{"compound": "Sc2Ti4Ga3Se3", "space_group": "No. 2", "method": "ML-DFT (r2SCAN)", "plasma frequency [eV]": 1.92}
{"compound": "amorphous InPTe (atomic ratio In:P:Te = 29:41:30)", "method": "ML-r2SCAN+rVV10", "remark": "a learned potential made the glass", "energy of formation [eV per atom]": -0.18}
{"compound": "Hg2Nb2O7", "space_group": "Fd-3m", "system": "interstitial Nb", "method": "ML-r2SCAN with HSE06 band edges", "remark": "further charges may be stable", "E(+/0) - E_VBM [eV]": 2.05}
{"compound": "F-43m GaN(110) on F-43m YPtSb(110)", "method": "ML-r2SCAN+rVV10 with HSE06 band edges", "valence band step from the substrate to the film [eV]": -2.32}
{"compound": "ordered Mg0.5Hg0.5Se", "space_group": "No. 115", "system": "point defect Li_i", "method": "ML-DD-RSH-CAM", "remark": "further charges may be stable", "E(+/0) - E_VBM [eV]": 1.99}
{"compound": "CsBa8Tl3Ge8F44", "space_group": "I-4m2", "method": "ML-r2SCAN+U", "ΔHf [eV per atom]": -3.21}
{"compound": "SrAl2Te4", "space_group": "No. 97", "method": "ML-r2SCAN+rVV10", "hole effective mass mp* [m0]": 0.61}
{"compound": "amorphous GeAsSeS (atomic ratio Ge:As:Se:S = 17:24:6:53)", "method": "an ML model of a learned potential", "mass density ρm [g/cc]": 2.97}